We used a machine-learned model to estimate what the named method would give for every value below; these are not calculations or measurements. Some random noise has been added.

Estimated r2SCAN | the Au(001)/baddeleyite-type HfO2(111) interface with a sheet density of 1.2e15 S atoms per cm² (remark: not checked against measurements) | interfacial work of separation | about 0.2 J/m²
Our estimated HSE06 estimate of the defect binding energy (pair and separate parts all uncharged, positive means bound) for the 1NN complex of an interstitial Zn atom with the Mg-on-Si substitution in SiGe, ordered as zinc blende (the real alloy is random) is 2.0 eV.
The estimated r2SCAN functional places the interfacial dopant segregation energy for the Yb/Si(111) interface with the Pt_i defect (remark: an idealized interface) at -3.7 eV.
Based on estimated r2SCAN, the dopant segregation energy for PtGe (MnP type) on Si(111) with one C atom in an interstitial position at the interface (remark: an idealized interface) is estimated at about -1.3 eV.
With the estimated HSE06 functional, the neutral complex binding energy for Au on the Si sublattice in the first coordination shell of the W interstitial in 3C-SiC works out to 3.97 eV.
Result for the vacancy-dopant cluster Bi2Ga2V in silicon (remark: all defects neutral), estimated HSE06 level, total vacancy-dopant binding energy: 6.4 eV.
Property: incremental interstitial binding energy; system: an extra C atom between lattice sites held at the P2V cluster in silicon (remark: all defects neutral); estimated HSE06 value: 3.3 eV.
Question: For Ir(111) on ZnO(10-10) (wurtzite structure) with N at a dose of 7.0e14 cm^-2 trapped beneath the film (remark: not checked against measurements), what is the relaxed adhesion energy (work per area to split the interface, minimized over which surface keeps the impurity) in estimated r2SCAN? Answer: 0.4 J/m2.
Estimated r2SCAN+rVV10 work of separation (relaxed separated slabs minus the joined interface, per unit area, with the impurity on its preferred side) for the Sb(0001)/Re-ended ReB2(0001) (rhenium diboride structure) interface after the addition of 1.00 ML of B (remark: this method has passed no lab check, and failed one on pairs that react): 1.6 J/m².
